Neural-network predictions for materials that may not exist (not calculations).

We ran ML-DFT (r2SCAN) on tetragonal ZnRhNb [I4mm] and found that its L* value is 78.

When MgGa6Sn [P4/mmm] is calculated with ML-DFT (r2SCAN), the L* value is 96.

We ran ML-r2SCAN+rVV10 on monoclinic CsCa2Br [P2_1/m] and found that its L* value is 67.

We ran ML-DFT (r2SCAN) on hexagonal Zn6PtAl2 [P6/mmm] and found that its L* value is 86.

When Mg4PdIn2 [R-3m] is calculated with ML-DFT (r2SCAN), the L* value is 87.

We ran ML-DFT (r2SCAN) on orthorhombic PtVTa [Amm2] and found that its L* value is 82.

When monoclinic AgNiSc12La3AcAs17 [Pm] is calculated with ML-DFT (r2SCAN), the L* value is 70.

When tetragonal Ga3Rh4YLa2 [P-4m2] is calculated with ML-DFT (r2SCAN), the L* value is 77.

We ran ML-r2SCAN+rVV10 on rhombohedral VTi3Te6 [R-3] and found that its L* value is 66.

We ran ML-DFT (r2SCAN) on tetragonal Ag3Ge4Sb8Pt7 [I4/mmm] and found that its L* value is 80.

When orthorhombic Pd2CaSi [Pnma] is calculated with ML-DFT (r2SCAN), the L* value is 76.

We ran ML-DFT (r2SCAN) on K3In3Ag2Sn [R-3m] and found that its L* value is 80.

We ran ML-DFT (r2SCAN) on SrCaHg2P2 [P3m1] and found that its L* value is 70.

When rhombohedral CuCoSr2 [R3m] is calculated with ML-r2SCAN+rVV10, the L* value is 76.

We ran ML-DFT (r2SCAN) on Ba2Sr5 [C2/c] and found that its L* value is 84.

We ran ML-DFT (r2SCAN) on tetragonal AlAg5Mg4 [P4/mmm] and found that its L* value is 88.

We ran ML-DFT (r2SCAN) on orthorhombic Co21Sc11Sb8P9 [Pnma] and found that its L* value is 76.

We ran ML-r2SCAN+rVV10 on hexagonal TiPo2 [P6_3mc] and found that its L* value is 66.

When orthorhombic ZnPtZr [Immm] is calculated with ML-DFT (r2SCAN), the L* value is 79.

We ran ML-DFT (r2SCAN) on RbSr2OsO6 [Fm-3m] and found that its L* value is 54.

We ran ML-DFT (r2SCAN) on orthorhombic Rh12IrZnTi10 [Immm] and found that its L* value is 77.

We ran ML-r2SCAN+rVV10 on monoclinic Zr2NiSe6 [C2/m] and found that its L* value is 64.

When rhombohedral Zr8Ge3PTe4 [R-3m] is calculated with ML-r2SCAN+rVV10, the L* value is 71.

When orthorhombic Bi2Ga3TiSb6 [Pnma] is calculated with ML-DFT (r2SCAN), the L* value is 80.